Machine-learning estimates, not calculations

[surrogate r2SCAN+rVV10] orthorhombic MoGe2(001) on 6H SiC(0001)B (remark: this method failed a lab check: work of separation): work of separation = 3.5 J/m²
[surrogate r2SCAN+rVV10] tetragonal AgGaSe2(101) on cubic Li2Te(110): work of separation = 0.6 J/m²
[surrogate r2SCAN+rVV10] sillenite-type Bi12GeO20(110) on orthorhombic YAlO3(100): work of separation = 1.4 J/m²
[surrogate r2SCAN+rVV10] hexagonal Ti2GaC(0001) on orthorhombic FeP2(001) (remark: this method failed a lab check: work of separation): work of separation = 4.4 J/m²
[surrogate r2SCAN+rVV10] hexagonal La(0001) on trigonal Nd2O2Se(01-11) (remark: this method failed a lab check: work of separation): work of separation = 1.3 J/m²
[surrogate r2SCAN+rVV10] bct In(101) on triclinic Nb2Se9(010) (remark: this method failed a lab check: work of separation): work of separation = 0.6 J/m²
[surrogate r2SCAN+rVV10] P63/mmc Pm(0001) on R-3m Bi3Se4(0001): work of separation = 2.5 J/m²
[surrogate r2SCAN+rVV10] rhombohedral LaAlO3(0001) on rosiaite-type PbSb2O6(11-20): work of separation = 2.1 J/m²
[surrogate r2SCAN+rVV10] R-3m Bi2Te2S(0001) on R-3c Cr2O3(0001): work of separation = 0.5 J/m²
[surrogate r2SCAN+rVV10] anti-ThCr2Si2-type Gd2BiO2(103) on cubic LiBr(110) (remark: this method failed a lab check: work of separation): work of separation = 0.6 J/m²
[surrogate r2SCAN+rVV10] yellow TlI(001) on monoclinic XeF3(11-1): work of separation = 0.3 J/m²
[surrogate r2SCAN+rVV10] hexagonal Pt2B(0001) on trigonal AlPO4(0001) (remark: this method failed a lab check: work of separation): work of separation = 1.2 J/m²
[surrogate r2SCAN+rVV10] hexagonal YCu5(10-10) on antifluorite K2S(110) (remark: this method failed a lab check: work of separation): work of separation = 0.8 J/m²
[surrogate r2SCAN+rVV10] cubic LuPd(110) on cubic RuAl(110): work of separation = 3.5 J/m²
[surrogate r2SCAN+rVV10] tetragonal CoSn2(110) on hexagonal K3Bi(0001) (remark: this method failed a lab check: work of separation): work of separation = 0.9 J/m²
[surrogate r2SCAN+rVV10] Pm-3m TmAu(111) on P21/c MoO2(100): work of separation = 2.6 J/m²